melt-quenched amorphous Zr66Pd22N12
functional: ML-r²SCAN
remark: a learned potential made the glass
formation energy per atom: -0.65 eV/atom

melt-quenched amorphous HfO2-Ta2O5-Y2O3 (23.6 mol% Ta2O5 and 15.3 mol% Y2O3, balance HfO2)
functional: ML-r²SCAN+rVV10
remark: a learned potential made the glass
formation energy per atom: -3.53 eV/atom

a-Fe78Mg12B10
functional: ML-r²SCAN
remark: a learned potential made the glass
formation energy per atom: 0.10 eV/atom

melt-quenched amorphous Te55Ag39Ga6
functional: ML-r²SCAN+rVV10
remark: a learned potential made the glass
formation energy per atom: -0.04 eV/atom

melt-quenched amorphous In2O3-SrO-ZnO (39.7 mol% SrO and 18.4 mol% ZnO, balance In2O3)
functional: ML-r²SCAN+rVV10
remark: a learned potential made the glass
formation energy per atom: -2.06 eV/atom

melt-quenched amorphous Ge51Si24Te16S9
functional: ML-r²SCAN+rVV10
remark: a learned potential made the glass
formation energy per atom: 0.08 eV/atom

a-Co47Hf28B25
functional: ML-r²SCAN
remark: a learned potential made the glass
formation energy per atom: -0.25 eV/atom

melt-quenched amorphous Sb45Se33Ge16Te6
functional: ML-r²SCAN+rVV10
remark: a learned potential made the glass
formation energy per atom: -0.03 eV/atom

a-Hf66Ti34
functional: ML-r²SCAN
remark: a learned potential made the glass
formation energy per atom: 0.11 eV/atom

amorphous Si58Al42 oxynitride with 58% N
functional: ML-r²SCAN+rVV10
remark: a learned potential made the glass
formation energy per atom: -1.91 eV/atom

melt-quenched amorphous Si0.68N0.13H0.19 (density 2.516 g/cm³)
functional: ML-r²SCAN+rVV10
remark: a learned potential made the glass
formation energy per atom: 0.00 eV/atom

a-W57B34Zr9
functional: ML-r²SCAN
remark: a learned potential made the glass
formation energy per atom: 0.00 eV/atom

amorphous Bi38Ta36Hf26 oxide
functional: ML-r²SCAN+rVV10
remark: a learned potential made the glass
formation energy per atom: -2.69 eV/atom

melt-quenched amorphous Ta2O5-ZrO2 (49.3 mol% Ta2O5, balance ZrO2)
functional: ML-r²SCAN+rVV10
remark: a learned potential made the glass
formation energy per atom: -3.22 eV/atom

melt-quenched amorphous Zn0.45In0.32Sn0.23O1.39
functional: ML-r²SCAN+rVV10
remark: a learned potential made the glass
formation energy per atom: -1.69 eV/atom

amorphous Ta45S35Ga20 oxide
functional: ML-r²SCAN+rVV10
remark: a learned potential made the glass
formation energy per atom: -2.46 eV/atom